Estimates, from a fitted model

# ML-estimated formation enthalpy [eV/atom]
RbSmRhF7, -3.08
CeGeO4, -2.84
K4PtSCl10, -1.38
TlAg3F6, -1.42
CdCo, 0.12
Sr3Li6Al12Bi2O27, -2.97
ClSn2, -0.55
Ag3CuSe2, -0.17
CAl (Pm-3m), -0.07
Dy2Pb2O7, -2.34
Rb4Ga9, -0.23
SiSO, -1.97
ZrAu, -0.59
Na3InF6, -2.94
CuSb, -0.03
LaMgCrO4, -3.12
LaAl0.2Ni4.8 (P6/mmm, hexagonal), -0.28
KGaLi2CO5 (Imma), -2.16
BiTe2, -0.11
MnCr2Ge4, -0.10
LiPt5Ge, -0.45
EuNi2, -0.29
Eu2Au2S5, -1.20
Co2NiSn, -0.10
KZr3BrO9, -2.67
Y2Al3B2H3O9, -2.80
Tl7AsS6, -0.32
PrP2, -1.21
Ba3MoO6, -2.78
Zr0.5Hf0.5Se2, -1.49
In2CuS4, -0.64
SrZn(CO3)2, -2.11